Machine-learning estimates for known or invented materials (not first-principles results)

ML-r2SCAN+rVV10 gives Au(111) on Li3PO4(110) (lithiophosphate structure) an interlayer distance at the interface of 2.51 angstrom.

ML-r2SCAN meta-GGA predicts that NiNb2N3 [P63/mcm] has a lowest plasmon energy of 17.0 eV.

ML-HSEsol predicts that orthorhombic MgGe3Se4 [Pbam, #55] has a calculated density of 4.94 g/cm3.

ML-r2SCAN and r2SCAN+rVV10 gives monoclinic La4N2Te2S [C2/m, #12] a refractive index n of 2.78.

ML-r2SCAN meta-GGA predicts that hexagonal Zn3CuPt2Rh3 [P-62m, #189] has an Im ε_inter at ħω = 2 eV of 21.3.

ML-r2SCAN+U+rVV10 shifted to the HSE06 gap predicts that Co2(WO3)Cl2 [P21/m] has a photon energy at which the direct absorption coefficient reaches 1 μm⁻¹ of 2.93 eV.

ML-r2SCAN meta-GGA predicts that Y2MgFe6RuRh9 [Pmm2] has a minimum unscreened plasma energy over polarizations of 2.55 eV.

ML-r2SCAN meta-GGA gives rhombohedral GaCo2TiC2 [R-3m, #166] an energy advantage of parallel spin alignment over the best alternative arrangement of -10 meV per magnetic atom.

ML-r2SCAN+rVV10 gives hexagonal NbSnTe2 [P-6m2, #187] an absorption cross section per unit volume of a small sphere in water from 400 to 700 nm of 13.9 μm²/μm³.

ML-r2SCAN+SOC predicts that rhombohedral Mo3CuMg2Ca6O18 [R-3, #148] has a r2SCAN band gap with spin-orbit coupling of 0.88 eV.

ML-r2SCAN+U+rVV10 shifted to the HSE06 gap predicts that monoclinic UGa2Cl6 [P21/c, #14] has a refractive index at a wavelength of 589 nm of 1.93.

ML-r2SCAN+rVV10 predicts that a CuPd(110) coating on rock salt-type CaO(001) (remark: this method failed a lab check) has a Young contact angle θY of 116 °.